We used a machine-learned model to estimate what the named method would give for every value below; these are not calculations or measurements. Some random noise has been added.

Applied to a Mo–Al defect pair (Mo_Ge–Al_Ge) in diamond-cubic Ge, ML-predicted HSE gives the binding energy E_b (neutral defects, positive if bound) as -0.1 eV.
Q: What is the ML-predicted r²SCAN segregation energy (dopant energy at the best interface site minus that inside the semiconductor) for a single Ge atom replacing Si placed at the MgIn-on-Si(001) interface (remark: an idealized interface)? A: -0.4 eV.
In this work, the complex binding energy for neutral defects (isolated defects minus complex) for the Mg-Si pair (Mg(B)–Si(B)) in cubic BAs at the ML-predicted HSE level is 2.4 eV.
Evaluating the segregation energy (minimum dopant energy over interface sites minus its energy within the semiconductor) for an extra Fe atom between lattice sites placed at the Pt₂Sn₃-on-Si(111) interface (remark: an idealized interface) with ML-predicted r²SCAN gives about -0.8 eV.
Using ML-predicted HSE, we find that the E_b (positive if bound) for neutral pair from neutral constituents for the (Bᵢ + C(Zn)) complex in zinc monoxide is 2.05 eV.
At the ML-predicted r²SCAN level, the segregation energy (dopant energy at the best interface site minus that inside the semiconductor) for the Fe interstitial located at the Si(001)/Y₂O₃ boundary (remark: an idealized interface; a learned potential made the glass) is -0.3 eV.
Entry for vanadium on Zr's site next to interstitial B in ZrSiO4 (I41/amd): ML-predicted HSE binding energy of the complex (isolated defects minus complex) for neutral defects = 3.3 eV.
For the interfacial dopant segregation energy of an extra Fe atom between lattice sites at the buried interface of La₀.₆Al₀.₄O₁.₅-covered Ge(001) (remark: an idealized interface; a learned potential made the glass), ML-predicted r²SCAN yields -1.4 eV.
[ML-predicted r²SCAN] The interface segregation energy (referenced to the dopant inside the semiconductor, negative if the best interface site attracts it) for substitutional As sitting between the ZrPt₃ film and the Si(111) surface (remark: an idealized interface) is -1.04 eV.
With the ML-predicted r²SCAN functional, the impurity-modified work of separation for the Cu(001)/Fe2P-type Pd₂Si(11-21) junction incorporating H at 1/4 monolayer coverage (remark: not checked against measurements) works out to 2.3 J m⁻².
Result for a cluster of two In and two Mg substituted next to a vacancy in diamond-cubic Ge (Fd-3m), ML-predicted HSE level, vacancy-dopant cluster binding energy (amount by which the neutral cluster lies below all its isolated neutral parts): 4.5 eV.
[ML-predicted r²SCAN] The segregation energy for O at an interstitial site at the Al₂Si₂O₇/Ge(001) interface (remark: an idealized interface; a learned potential made the glass) is about -1.0 eV.
Density functional theory with ML-predicted HSE puts the binding energy (positive if they attract) (between neutral defects) for Au at the Sc position adjacent to H at the O position (Au_Sc–H_O) in cubic Sc2O3 (No. 206) at 1.4 eV.
Based on ML-predicted r²SCAN, the relaxed separation work (lower of the values for leaving the impurity on the film or on the substrate) for HfO₂(101) (tetragonal zirconia type) covered first with Ti at an areal density of 12.5 nm^-2 and then with In(101) (remark: not checked against measurements) is estimated at about 2.5 J m⁻².
What does ML-predicted HSE give for the pair binding energy for neutral pair from neutral constituents (> 0 is attractive) of the complex formed by a Pd substitutional and a Ge substitutional in diamond cubic Si (Fd-3m)? 0.30 eV.
